- Fm-3m Cu(110) on R3m GeTe(11-20): ML-r²SCAN+rVV10 d_min (film–substrate) 2.4 angstrom
- F-43m YNiBi(110) on Pm-3m NdHg(110): ML-r²SCAN+rVV10 d_min (film–substrate) 2.7 angstrom
- cubic ScB12(100)/trigonal SiO2(10-10) junction: ML-r²SCAN+rVV10 d_min (film–substrate) 1.4 angstrom
- cubic ErAs(100)/hexagonal BaAgSb(0001) junction: ML-r²SCAN+rVV10 d_min (film–substrate) 3.3 angstrom
- orthorhombic YSi(010)/cubic PrMg(111) junction: ML-r²SCAN+rVV10 d_min (film–substrate) 2.9 angstrom
- cubic Li(100)/hexagonal Ru(0001) junction: ML-r²SCAN+rVV10 d_min (film–substrate) 2.5 angstrom
- cubic TiC(100)/cubic Ca3BiN(100) junction: ML-r²SCAN+rVV10 d_min (film–substrate) 1.9 angstrom
- hexagonal MoN(11-20)/rhombohedral InSe(0001) junction: ML-r²SCAN+rVV10 d_min (film–substrate) 2.6 angstrom